About these data: all values are estimated by a machine-learned model of the named method and are neither calculated nor measured. Some random noise has been added.

Estimated HSE06 predicts the neutral binding energy (referenced to the two isolated neutral defects, positive if pairing is favoured) for bulk 2H-MoS2 containing Ga at a site normally held by Mo and the Mo vacancy as nearest neighbours to be 0.79 eV.
Modelling one Ni atom in an interstitial position adjacent to the Al-on-Sr substitution in SrTiO3 (I4/mcm) with estimated HSE06, one finds that the binding energy (drop in energy from two distant neutral defects to one neutral pair) is 1.4 eV.
The estimated HSE06 functional places the pair binding energy (energy of the isolated neutral defects minus that of the neutral pair) for the In-on-Zn substitution immediately neighbouring an interstitial Pt atom in wurtzite ZnO at 0.7 eV.
Property: neutral complex binding energy; system: the product of a single Ru interstitial falling into a vacancy on the C sublattice in 4H-SiC; estimated HSE06 value: 5.5 eV.
Turning to a pair of adjacent defects in bixbyite Y2O3 comprising an interstitial Fe atom and a single Ti interstitial (remark: all defects neutral), the estimated HSE06 pairwise binding energy amounts to 1.4 eV.
Q: What is the estimated HSE06 binding energy (separated minus paired, all defects neutral) for Cd at a site normally held by Al immediately neighbouring a single Bi atom replacing O in α-Al2O3? A: 2.5 eV.
With estimated HSE06, the defect-defect binding energy for Y substituting for Be and a single Cr atom replacing Be on neighbouring sites in wurtzite BeO (remark: all defects neutral) is 0.58 eV.
In this work, the defect-pair binding energy (all species neutral, positive for attraction) for the 1NN complex of interstitial Au with Sc occupying one Mg site in rock-salt MgO at the estimated HSE06 level is about 3.9 eV.
The table lists the estimated HSE06 pairing energy (isolated neutral defects minus neutral pair, positive if bound) for interstitial C adjacent to interstitial Pd in LaAlO3 (R-3c) as 4.0 eV.
The estimated HSE06 association energy (energy released on pairing, with all species neutral) for an extra Au atom between lattice sites captured by the Ge vacancy in quartz-type GeO2 is 6.1 eV.
